formula & space group & case & functional & remark & result \\
\hline
tetragonal Cr$_6$PtSn intermetallic & P4/mmm, #123 & - & ML-r2SCAN meta-GGA & - & luminous transmittance T$_{lum}$ for a 10 nm thin film 21.8 % \\
Mg2MnNb2O8 & C2/c & - & ML-r²SCAN+U & - & predicted hydrostatic deformation potential of the lowest direct gap (dE/d ln V) 5.92 eV \\
monoclinic CsScSiS$_4$ & P2$_1$, #4 & - & ML-r²SCAN+rVV10 shifted to the HSE06 gap & - & predicted absorption onset energy minus bandgap 0.179 eV \\
Ti5Mg4Cd & P4/mmm & - & ML-r2SCAN meta-GGA & - & C12 20 GPa \\
tetragonal RaSrNi$_4$V$_4$O$_{16}$ & I$\bar{4}$c2, #120 & - & ML-r²SCAN+U & - & hole effective mass in the ab plane 9.8 m0 \\
Hf2InZn & P4mm & - & ML-r2SCAN meta-GGA & - & luminous transmittance T$_{lum}$ for a 10 nm thin film 25.0 % \\
tetragonal SrNiRhGe$_2$ (strontium nickel rhodium germanide) & I$\bar{4}$m2, #119 & - & ML-r2SCAN meta-GGA & - & absorptive part of the interband relative permittivity at 0.5 eV 44.7 \\
C14H16N14Co & C2/m & - & ML-r²SCAN+rVV10 & - & gap to the next-higher conduction band 0.58 eV \\
orthorhombic Sr$_6$Sc$_2$In intermetallic & Fmmm, #69 & - & ML-r2SCAN meta-GGA & - & C11 34 GPa \\
hexagonal InTaS$_4$ (indium tantalum sulfide) & P$\bar{6}$m2, #187 & - & ML-r²SCAN+rVV10 & - & average elastic wave velocity v$_m$ 2.10 km s⁻¹ \\
tetragonal MgMn$_3$Cr$_8$O$_{16}$ (magnesium manganese chromium oxide) & P$\bar{4}$m2, #115 & - & ML-r²SCAN+U & - & phonon free energy F$_{ph}$(100 K) 73.4 meV atom⁻¹ \\
Sr2ZrZnGeO7 & P-1 & - & ML-r2SCAN meta-GGA & - & optical birefringence 0.039 \\
monoclinic Sr$_2$Ca$_2$MnCuF$_{12}$ & P2$_1$, #4 & - & ML-r²SCAN+rVV10 & - & energy separation to the next valence band of the same spin 0.009 eV \\
triclinic Zn$_2$Te$_2$Rh$_2$Se$_3$ & P1, #1 & T = 300 K & ML-r2SCAN meta-GGA & - & median relaxation time of heat-carrying phonons 36.0 ps \\
Rh4Cu3Zn & Pmmm & - & ML-r2SCAN meta-GGA & - & Fermi-surface rms average of v$_F$ 3.50 ×10⁵ m/s \\
Zn(0001)–Mo$_2$C(101) interface & - & - & ML-r²SCAN+rVV10 & this method failed a lab check & effective work of adhesion min(W$_{sep}$, 2γ_metal) 1.13 J/m^2 \\
BaIrAl6 & P4/mmm & - & ML-r2SCAN meta-GGA & - & cohesive energy with SOC 4.18 eV per atom \\
monoclinic Cd$_2$Sn$_3$O$_8$ (cadmium tin oxide) & C2/m, #12 & tin-site vacancy (V$_{\mathrm{Sn}}$), growth conditions giving the lowest defect formation energy & ML-r²SCAN with HSE06 band edges & further charges may be stable & formation energy (charge +2, Fermi level at VBM) 4.60 eV \\
Ag3NbSe2S2 & Cmm2 & Nb on Ag's site & ML-HSE06 hybrid DFT & further charges may be stable & transition level ε(0/−) measured down from the CBM 0.26 eV \\
trigonal K$_4$Ru$_5$O$_{12}$ (potassium ruthenium oxide) & P$\bar{3}$m1, #164 & - & ML-r2SCAN meta-GGA & - & inverse volume compressibility 96 GPa \\
rhombohedral La$_2$Pt$_2$Te (lanthanum platinum telluride) & R$\bar{3}$m, #166 & - & ML-r²SCAN+rVV10 & - & density of states at the Fermi level 0.155 per eV per atom \\
monoclinic CdNiP$_2$O$_7$ & C2, #5 & - & ML-r²SCAN+U shifted to the HSE06 gap & - & direct absorption onset at α = 1 μm⁻¹ 5.61 eV \\
hexagonal Na$_4$U$_6$Hg$_2$O$_{21}$ (sodium uranium mercury oxide) & P$\bar{6}$m2, #187 & - & ML-r2SCAN meta-GGA & - & universal anisotropy index (5G_V/G$_R$ + K$_V$/K$_R$ − 6) 0.61 \\
triclinic Hf$_2$ZrSe$_6$I$_3$Br$_3$ & P$\bar{1}$, #2 & - & ML-r²SCAN + SOC & - & linear-in-k valence-band spin-splitting parameter 0.0000 eV Å \\